gadolinium chromite (GdCrO3) in R-3c by ML-r²SCAN+U => estimated direct band gap deformation potential ∂Eg,dir/∂ln V -1.1 eV
CaNiGeO4 in P4_122 by ML-r²SCAN+U => estimated direct band gap deformation potential ∂Eg,dir/∂ln V -4.9 eV
Tl2P2S6 in Immm by ML-r²SCAN+rVV10 => estimated direct band gap deformation potential ∂Eg,dir/∂ln V 1.5 eV
KNb2P3O9 in P63/mmc by ML-r²SCAN+U => estimated direct band gap deformation potential ∂Eg,dir/∂ln V -0.9 eV
rubidium hexafluoroantimonate (RbSbF6) in R-3m by ML-DFT (r2SCAN) => estimated direct band gap deformation potential ∂Eg,dir/∂ln V -0.3 eV
Ra3Cr2MoO9 in P6_3/mmc by ML-r²SCAN+U => estimated direct band gap deformation potential ∂Eg,dir/∂ln V 2.7 eV
C8H8Ag2CoN6O11 in P-1 by ML-DFT (r2SCAN) => estimated direct band gap deformation potential ∂Eg,dir/∂ln V 0.6 eV
Cr10H5Ag2N3O4 in Cc by ML-r²SCAN+rVV10 => estimated direct band gap deformation potential ∂Eg,dir/∂ln V 1.3 eV
magnesium hexafluoroarsenate (Mg(AsF6)2) in P-1 by ML-r²SCAN+rVV10 => estimated direct band gap deformation potential ∂Eg,dir/∂ln V -0.8 eV
Bi2MnPbS6 in R3 by ML-DFT (r2SCAN) => estimated direct band gap deformation potential ∂Eg,dir/∂ln V 1.3 eV
InMoO3 in R32 by ML-r²SCAN+U => estimated direct band gap deformation potential ∂Eg,dir/∂ln V -2.9 eV
RbMoReO7 in Cmc2_1 by ML-r²SCAN+U => estimated direct band gap deformation potential ∂Eg,dir/∂ln V 0.4 eV
BaIrF5 in P212121 by ML-r²SCAN+U => estimated direct band gap deformation potential ∂Eg,dir/∂ln V -1.4 eV
CaCo2Te2O7 in C2/c by ML-DFT (r2SCAN) => estimated direct band gap deformation potential ∂Eg,dir/∂ln V 2.6 eV
Sb3TaO7 in C222_1 by ML-DFT (r2SCAN) => estimated direct band gap deformation potential ∂Eg,dir/∂ln V 2.7 eV
SrSnCaF6 in P1 by ML-r²SCAN+U => estimated direct band gap deformation potential ∂Eg,dir/∂ln V 1.7 eV
RbVO(WO4)2 in P2_12_12_1 by ML-DFT (r2SCAN) => estimated direct band gap deformation potential ∂Eg,dir/∂ln V -0.7 eV
Li2NiSnSe4 in I-4 by ML-DFT (r2SCAN) => estimated direct band gap deformation potential ∂Eg,dir/∂ln V 0.7 eV
CdP4O11 in P-1 by ML-DFT (r2SCAN) => estimated direct band gap deformation potential ∂Eg,dir/∂ln V -1.6 eV
IrSnPSe3 in P-1 by ML-r²SCAN+rVV10 => estimated direct band gap deformation potential ∂Eg,dir/∂ln V 2.2 eV
ordered Te0.75Se2.25As2 in C2/m by ML-r²SCAN+rVV10 => estimated direct band gap deformation potential ∂Eg,dir/∂ln V 1.9 eV
C20H15NS in P21 by ML-r²SCAN+rVV10 => estimated direct band gap deformation potential ∂Eg,dir/∂ln V 1.1 eV
Zn2ScTaO6 in R3 by ML-r²SCAN+U => estimated direct band gap deformation potential ∂Eg,dir/∂ln V -1.5 eV
C10H5Tl2N3O4 in Cc by ML-r²SCAN+rVV10 => estimated direct band gap deformation potential ∂Eg,dir/∂ln V 1.6 eV